Rough figures, taken from calculations and perturbed at random

- GeO2 [P42/mnm], -2 state of vacancy-mediated W_Ge (V_Ge partner), rutile: approximate HSE06 migration barrier (along [0 0 1]) 4.64 eV
- HfO2 [P21/c], interstitial Co atom in the 0 charge state, monoclinic, unpaired electrons: 1: approximate HSE06 migration barrier (within the (1 0 0) plane) 2.29 eV
- wurtzite GaN, interstitial Hf atoms in charge state +2: approximate HSE06 (remark: In r2SCAN a form with the displaced host atom further from the guest, or the host further rearranged, lies up to 0.1 eV below the lowest compact form) migration barrier (within the (0 0 1) plane) 1.95 eV